# Estimates from a network trained on simulations for real and hypothetical materials

| Compound | Method | Remark | ΔEc (barrier for electrons) [eV] |
|---|---|---|---|
| amorphous Al0.7B0.3O0.6N0.6/Si gate stack | ML-r2SCAN with hybrid band edges | a learned potential made the glass; this method failed a lab check | 1.63 |